amorphous In69Al23Sn8 oxide was studied in ML-r²SCAN+rVV10 (remark: a learned potential made the glass), where its mass density (ρ) equals 6.2 g/cm3.